## hexagonal ZnO(11-20) grown on rhombohedral LaSb5O12(10-14)
ML-r2SCAN+rVV10 with HSE06 band edges results
valence-band edge of the film above that of the substrate: 0.88 eV

## AgSn3 (space group No. 122), (100)-oriented surface
an ML model of the study of adsorption in HSE06 (starting from r2SCAN's structures) results
HSE06 adsorption energy of O: 0.78 eV

## BaCu3Sn4O12 (space group No. 187)
ML-r2SCAN and HSE06 results
εs: 12.4

## Rb2BiSb3 (space group No. 148)
ML-r2SCAN meta-GGA results
formation energy from the elements: -0.39 eV atom⁻¹

## CuNbWO6 (space group No. 113), point defect Tl(Nb), in the growth that favours it most
ML-r2SCAN with HSE06 band edges results
remark: further charges may be stable
midgap formation energy: 0.81 eV

## Ba4GdRu3O12 (space group No. 12)
ML-HSE06 hybrid DFT results
predicted VBM–CBM gap: 1.35 eV

## BaAg2SnTe4 (space group No. 40)
ML-r2SCAN and r2SCAN+rVV10 results
ε∞: 9.0

## NaPTi2H2F12 (space group No. 1)
ML-HSE06 hybrid DFT results
predicted VBM–CBM gap: 5.73 eV

## ScAl7N8 (space group No. 156), (11-20)-oriented surface, from the bulk band edges
ML-HSE06 hybrid DFT results
valence band maximum below the vacuum level: 6.17 eV

## Sr2Pd2In (space group No. 15)
ML-r2SCAN meta-GGA results
modulus of rigidity: 23.9 GPa

## BaDy2Te4 (space group No. 62)
ML-r2SCAN meta-GGA results
remark: 4f levels left out
predicted VBM–CBM gap: 1.10 eV

## GdSi2/N-terminated diamond(001)
ML-r2SCAN with HSE06 band edges results
remark: this method failed a lab check; 4f levels left out
electron barrier height: 3.30 eV

## BaSr3Ta2Zn2Pt9 (space group No. 123), (001)-oriented surface
ML-r2SCAN meta-GGA results
surface energy γ: 0.45 J/m2

## Sr6Tm4MgAl3Au8 (space group I-4m2)
ML-r2SCAN meta-GGA results
remark: 4f levels left out
predicted VBM–CBM gap: 0.00 eV

## monolayer α-In2Se3 (octahedral In down) on Au(111)
ML-r2SCAN+rVV10 with HSE06 band edges results
remark: this method failed a lab check
electron barrier height: -0.43 eV

## junction between AlP and GaAs0.4375P0.5625 on a (001) GaAs0.4375P0.5625 substrate
ML-HSE06 with spin–orbit coupling results
remark: this method failed a lab check
conduction-band edge of the second layer above that of the first layer: 0.70 eV